# A fitted model's guesses (not first-principles results)

[ML-DFT-PBEsol] RbBe3HgPbBr11 [P21, monoclinic]: formation energy = -0.98 eV/atom